Approximate values from a learned model for possibly hypothetical materials (not simulated directly)

Si0.41Ca0.25B0.18Al0.16O1.58 glass / ML-r2SCAN (remark: a learned potential made the glass) / DC dielectric constant: 6.64